Rough figures, taken from calculations and perturbed at random

Formula & Symmetry & System & Method & Result \\
\hline
2H-MoS2 & P63/mmc & Cl on S's site next to interstitial H & approximate HSE & E$_{bind}$ for p-type limit, E$_F$ = E$_v$ (positive if bound) -0.11 eV \\
GaN & - & missing Ga atom & approximate HSE & (-2/-3) thermodynamic transition level above the valence band edge 2.63 eV \\